Surrogate-model predictions

| Crystal | Symmetry | System | Method | Remark | Result |
|---|---|---|---|---|---|
| zinc-blende SiGe | F-43m | Sb on Si's site next to interstitial N, an ordered alloy | ML-predicted hybrid DFT (HSE06) | - | binding energy (positive if they attract) (between neutral defects) 1.06 eV |
| zinc monoxide (ZnO) | - | complex of an Y atom occupying a Zn lattice site and a Sr atom occupying a Zn lattice site (Y(Zn)–Sr(Zn)) | ML-estimated hybrid DFT (HSE06) | - | binding energy (positive if they attract) (Fermi level at the valence band's top) -0.01 eV |
| hafnium(IV) silicate (HfSiO4) | I4_1/amd, no. 141 | complex of a missing Si atom and a Sc atom occupying a Si lattice site (V(Si)–Sc(Si)) | ML-hybrid DFT (HSE06) | - | binding energy (positive if they attract) (Sc_Si(0) + v_Si(0) → Sc_Si–v_Si(0)) 1.17 eV |
| hafnium zirconate (HfZrO4) | Pc, no. 7 | complex of a Te atom occupying an O lattice site and a Si atom occupying a Hf lattice site (Te(O)–Si(Hf)), an ordered alloy | surrogate hybrid DFT (HSE06) | shallow levels aren't counted | transition level above valence band (+8/+6) 0.51 eV |